These calculated values have been blurred a little, so none is exact

monoclinic HfO2 in P21/c, vacancy of Hf next to interstitial Li by approximate HSE06 (remark: the host may rearrange around v_Hf–Li_i(+2); a lower state of v_Hf–Li_i(+2) may be missing; v_Hf(+1) can rearrange into a lower defect; the host may rearrange around v_Hf(+1); a lower state of v_Hf(+1) may be missing) → E_bind (V_Hf⁺ + Li_i⁺ -> (V_Hf-Li_i)²⁺, positive if bound) 1.35 eV